Surrogate-model predictions

Compound; Functional; Remark; W_sep [J m⁻²]
I4/mmm TiH2(101) on R-3m RbHoS2(0001); surrogate r²SCAN+rVV10; this method failed a lab check: work of separation; 0.21
cubic BN(110) with a tetragonal GeO2(110) overlayer; surrogate r²SCAN+rVV10; -; 0.27
SrGd2O4(100) with a PdTe2(0001) overlayer; surrogate r²SCAN+rVV10; this method failed a lab check: work of separation; 0.47
cubic ZnS(110) with a CuAlSe2(110) overlayer; surrogate r²SCAN+rVV10; -; 1.27